Estimates, from a fitted model

For each compound: ML-estimated volume modulus [GPa]; ML-estimated hardness [GPa]; ML-estimated characteristic Debye temperature [K]; ML-estimated volume per atom [Å^3]; ML-estimated coefficient of thermal conductivity [W/(m K)]
Mn2GeB is 150 8.6 517 11.16 11.7
Mn2Ge4O is 88 5.1 338 15.69 5.1
magnesium metaphosphate is 76 7.4 616 11.58 5.5
NaEu2AuO5 is 110 6.1 309 13.48 3.42
Ga2Te2S is 38.5 2.74 222 28.0 1.76
Hf3NbFe8 (space group #194) is 186 11.7 391 14.07 12.5
Nb5Al3B is 175 12.4 492 15.68 25.7
Mo3Bi5.46Te1.54 is 60 2.04 166 26.2 1.54
BaBeO2 is 104 6.6 404 14.11 3.45
Zn0.85Pd0.15 is 105 3.99 330 14.62 58
Sr2MnScO5.59F0.41 is 140 8.8 514 12.49 2.73
Na2TaO4 is 66 4.45 364 13.53 2.20
GaTe12 is 26.3 0.98 154 33.6 0.70
Mg0.8Zn0.2Be2P2 is 83 6.3 590 14.63 6.3
LaAu5 is 115 2.24 165 20.3 27.1
RbMgPH2O5 is 44.5 2.99 418 11.76 1.37